Estimates for ideal, clean interfaces

Within ML-predicted r²SCAN+rVV10, ZrSi2(010) grown on BaGeO3(001) (remark: this method failed a lab check: work of separation) is found to have a separation work of 1.2 J/m2.
Pbcn Mo2C(101) on Pm-3n Nb3Pt(111) was studied in ML-predicted r²SCAN+rVV10, where its separation work equals 5.2 J/m2.
Within ML-predicted r²SCAN+rVV10, PtSn2(111) grown on Ir3Si(110) is found to have a separation work of 3.1 J/m2.
the rock salt-type TaN(001)–Ba(110) interface was studied in ML-predicted r²SCAN+rVV10 (remark: this method has passed no lab check, and failed one on pairs that react), where its ideal work of separation (W_sep) equals 1.2 J/m2.
RbLuO2(0001) grown on InF3(01-12) was studied in ML-predicted r²SCAN+rVV10, where its separation work equals 0.6 J/m2.
P21/c Pb2O3(10-2) on Fdd2 Au2O3(010) was studied in ML-predicted r²SCAN+rVV10, where its separation work equals 1.8 J/m2.
Within ML-predicted r²SCAN+rVV10, Pm-3m LuMg(111) on P63/mmc Tm(0001) is found to have a separation work of 2.2 J/m2.
YPd3(100) grown on SnF3(100) was studied in ML-predicted r²SCAN+rVV10 (remark: this method failed a lab check: work of separation), where its separation work equals 2.6 J/m2.
CuCl(110) grown on Ag2O(110) was studied in ML-predicted r²SCAN+rVV10, where its separation work equals 0.6 J/m2.
SrRuO3(010) grown on RbGeI3(110) was studied in ML-predicted r²SCAN+rVV10 (remark: this method failed a lab check: work of separation), where its separation work equals 0.5 J/m2.
Within ML-predicted r²SCAN+rVV10, CuBS2(101) grown on Sr3Sn2O7(100) is found to have a separation work of 0.8 J/m2.
WSi2(001) grown on TiAl(110) was studied in ML-predicted r²SCAN+rVV10, where its separation work equals 3.5 J/m2.
cubic GeTe(110) grown on Rb2P3(111) was studied in ML-predicted r²SCAN+rVV10, where its separation work equals 0.5 J/m2.
Within ML-predicted r²SCAN+rVV10, Ir(110) grown on ZnO(11-20) (remark: this method failed a lab check: work of separation) is found to have a separation work of 2.2 J/m2.
Within ML-predicted r²SCAN+rVV10, HfW2(100) grown on PrH2(110) is found to have a separation work of 2.7 J/m2.
TaRu(110) grown on ZnGeP2(100) was studied in ML-predicted r²SCAN+rVV10 (remark: this method failed a lab check: work of separation), where its separation work equals 2.9 J/m2.
Within ML-predicted r²SCAN+rVV10, LaOS(201) grown on LiOH(001) is found to have a separation work of 0.4 J/m2.
CoSi(110) grown on Pd(111) was studied in ML-predicted r²SCAN+rVV10, where its separation work equals 4.1 J/m2.
Within ML-predicted r²SCAN+rVV10, Fm-3m Ca(110) on P3221 SiO2(10-10) (remark: this method failed a lab check: work of separation) is found to have a separation work of 3.3 J/m2.
Within ML-predicted r²SCAN+rVV10, TaSb2(10-1) grown on Ir(111) is found to have a separation work of 2.6 J/m2.
Within ML-predicted r²SCAN+rVV10, Fm-3m PmPo(100) on P21/m Ta2Se3(10-1) is found to have a separation work of 0.7 J/m2.
Within ML-predicted r²SCAN+rVV10, Hf5Si3(0001) grown on RuGa2(001) (remark: this method failed a lab check: work of separation) is found to have a separation work of 3.4 J/m2.
Within ML-predicted r²SCAN+rVV10, LaCuO3(11-20) grown on CuGaS2(110) (remark: this method failed a lab check: work of separation) is found to have a separation work of 1.5 J/m2.
Within ML-predicted r²SCAN+rVV10, NaScO2(0001) grown on SiGe(110) is found to have a separation work of 0.6 J/m2.
Zr3Te(101) grown on rhombohedral MoS2(0001) was studied in ML-predicted r²SCAN+rVV10 (remark: this method failed a lab check: work of separation), where its separation work equals 1.1 J/m2.
SiSe2(110) grown on GaAs(100) was studied in ML-predicted r²SCAN+rVV10, where its separation work equals 0.3 J/m2.
Within ML-predicted r²SCAN+rVV10, Fm-3m Al(100) on Pnma CaTiO3(010) (remark: this method failed a lab check: work of separation) is found to have a separation work of 1.4 J/m2.
Fd-3m LiGa(110) on I4/mmm VNi3(101) was studied in ML-predicted r²SCAN+rVV10, where its separation work equals 3.3 J/m2.
Within ML-predicted r²SCAN+rVV10, Ta4AlC3(0001) grown on CoSn(10-10) is found to have a separation work of 4.3 J/m2.
Within ML-predicted r²SCAN+rVV10, the Ti-terminated Ti3AlC2(0001)–Rh(111) interface (remark: this method has passed no lab check, and failed one on pairs that react) is found to have an ideal work of separation (W_sep) of 6 J/m2.
Within ML-predicted r²SCAN+rVV10, ZrMo2O8(20-1) grown on Cu2MgSiSe4(010) is found to have a separation work of 0.6 J/m2.
Within ML-predicted r²SCAN+rVV10, ZrSiS(001) grown on Bi12GeO20(100) (remark: this method failed a lab check: work of separation) is found to have a separation work of 0.7 J/m2.